Estimates, from a fitted model

Each compound, then its ML-estimated a lattice parameter [Å]
Fm3̄m Zn₂FeH₆ is 6.54
P6̄m2 Sm₂₅Co₄₉As₃₃ is 4.962
R3 Cs₂Ca₂C₃O₉ is 7.05
P3̄m1 BaGa₂Si₂ is 4.344
P6̄2m PCo₀.₃₄Cu₁.₆₆ is 7.27
Im3̄ CaSb₁₂Ir₄ is 9.16
Fd-3m Nd2CdS4 is 11.41
P6̄ Ca₂.₉₃As₇Ni₁₁.₀₇ is 7.46